Q: What does ML-r²SCAN with HSE06 band edges give for a Pd2Si contact to c-BN(001) (remark: this method failed a lab check)?
A: The p-type SBH is 2.6 eV.

Q: What does ML-r²SCAN with HSE06 band edges give for an YAs contact to ZnO(10-10) (remark: this method failed a lab check)?
A: The p-type SBH is 2.6 eV.